Output of a DFT surrogate for possibly hypothetical materials (not simulated directly)

According to ML-r2SCAN meta-GGA, melt-quenched amorphous 67BaO–33SiO2 (mol%) (remark: a learned potential made the glass) has a static k value of 14.

According to ML-r2SCAN meta-GGA, melt-quenched amorphous Si74Co26 (density 2.651 g/cm³) (remark: a learned potential made the glass) has a static k value of 20.